Machine-learning estimates, not calculations

P on Y's site next to Zr on Y's site in cubic Y2O3 [Ia-3] was studied in ML-HSE06 (remark: shallow levels aren't counted), where its (+1/-1) CTL above the VBM equals 4.44 eV.
The complex formed by substitutional germanium on the lanthanum site and substitutional niobium on the lanthanum site in rhombohedral perovskite lanthanum aluminum oxide was studied in estimated HSE06, where its Eb (positive means attraction) for neutral defects equals 1.37 eV.
Ti migration by the interstitial mechanism in WSe2 [P63/mmc] (bulk 2H, charge +1) was studied in ML-predicted r2SCAN, where its migration barrier equals 1.63 eV.
The complex formed by substitutional niobium on the hafnium site and an interstitial carbon atom in HfO₂ (hafnium dioxide) [Pca2₁, No. 29] was studied in estimated HSE06, where its Eb (positive means attraction) for Nb_{Hf}⁻¹ + Cᵢ⁻² → (Nb_{Hf}–Cᵢ)⁻³ equals 0.54 eV.